These calculated values have been blurred a little, so none is exact

compound  symmetry  system  theory  remark  result
α-alumina  R-3c, No. 167  gallium-for-aluminum substitution adjacent to an aluminum-site vacancy  approximate DFT-HSE06  Ga_Al–v_Al can rearrange into a lower defect  (-1/-2) double acceptor level above the valence band 1.58 eV
monoclinic hafnium oxide  -  niobium-for-hafnium substitution adjacent to a hafnium-site vacancy  approximate DFT-HSE06  the host may rearrange around Nb_Hf–v_Hf(+1); Nb_Hf–v_Hf can rearrange into a lower defect  (+1/-3) transition level above the valence band 1.41 eV
wurtzite gallium nitride  -  iron-for-gallium substitution adjacent to a scandium-for-gallium substitution  approximate DFT-HSE06  -  (0/-1) acceptor level above the valence band 2.59 eV
4H-silicon carbide  P63mc, No. 186  carbon-site vacancy  approximate DFT-HSE06  -  (+1/0) donor level above the valence band 1.88 eV
HfZrO4 (HZO)  Pc, No. 7  gallium-for-hafnium substitution adjacent to a silicon-for-hafnium substitution, ordered alloy structure  approximate DFT-HSE06  the host may rearrange around Ga_Hf–Si_Hf(+1)  (+1/0) donor level above the valence band 0.38 eV